Surrogate-model predictions

{"formula": "CoO-terminated PtCoO2(01−11) covered by Pt(001)", "xc": "ML-r2SCAN+rVV10", "remark": "this method has passed no lab check, and failed one on pairs that react", "separation work [J/m²]": 2.9}
{"formula": "cubic Ag(111) deposited on tetragonal SnO2(101)", "xc": "ML-r2SCAN+rVV10", "remark": "this method failed a lab check: work of separation", "ideal work of separation (W_sep) [J/m²]": 1.3}
{"formula": "cubic Nb3Au(110) deposited on hexagonal ZrTe(10-11)", "xc": "ML-r2SCAN+rVV10", "ideal work of separation (W_sep) [J/m²]": 3.1}
{"formula": "cubic Ag(110) deposited on hexagonal VP(10-10)", "xc": "ML-r2SCAN+rVV10", "ideal work of separation (W_sep) [J/m²]": 1.8}
{"formula": "P63mc CdSe(10-10) on Pnma CuSbS2(001)", "xc": "ML-r2SCAN+rVV10", "ideal work of separation (W_sep) [J/m²]": 0.5}
{"formula": "tetragonal WB(112) deposited on cubic KCl(100)", "xc": "ML-r2SCAN+rVV10", "remark": "this method failed a lab check: work of separation", "ideal work of separation (W_sep) [J/m²]": 0.6}
{"formula": "Fm-3m HgPo(100) on I4/mcm SrS2(112)", "xc": "ML-r2SCAN+rVV10", "remark": "this method failed a lab check: work of separation", "ideal work of separation (W_sep) [J/m²]": 0.6}
{"formula": "hexagonal Nb3S4(11-20) deposited on trigonal HfTe2(0001)", "xc": "ML-r2SCAN+rVV10", "ideal work of separation (W_sep) [J/m²]": 0.3}
{"formula": "P63/mmc Mg(0001) on I4/mmm In(001)", "xc": "ML-r2SCAN+rVV10", "ideal work of separation (W_sep) [J/m²]": 1.1}
{"formula": "orthorhombic TiGe2(111) deposited on hexagonal CdS(11-20)", "xc": "ML-r2SCAN+rVV10", "remark": "this method failed a lab check: work of separation", "ideal work of separation (W_sep) [J/m²]": 0.5}
{"formula": "cubic InTe(111) deposited on monoclinic Nb2O5(100)", "xc": "ML-r2SCAN+rVV10", "remark": "this method failed a lab check: work of separation", "ideal work of separation (W_sep) [J/m²]": 0.6}
{"formula": "tetragonal CaO2(001) deposited on triclinic CaGe2O5(10-1)", "xc": "ML-r2SCAN+rVV10", "ideal work of separation (W_sep) [J/m²]": 0.9}
{"formula": "P-6m2 WN(0001) on Pm-3m LaPb3(100)", "xc": "ML-r2SCAN+rVV10", "ideal work of separation (W_sep) [J/m²]": 3.5}
{"formula": "Li(110) on B-ended Mo2B(001) (CuAl2 structure)", "xc": "ML-r2SCAN+rVV10", "remark": "this method has passed no lab check, and failed one on pairs that react", "separation work [J/m²]": 2.4}
{"formula": "hexagonal TaB2(10-11) deposited on trigonal Ta2C(0001)", "xc": "ML-r2SCAN+rVV10", "ideal work of separation (W_sep) [J/m²]": 4.8}
{"formula": "Cmcm YGe(010) on P63/mcm Hf5Ge3(10-11)", "xc": "ML-r2SCAN+rVV10", "ideal work of separation (W_sep) [J/m²]": 2.6}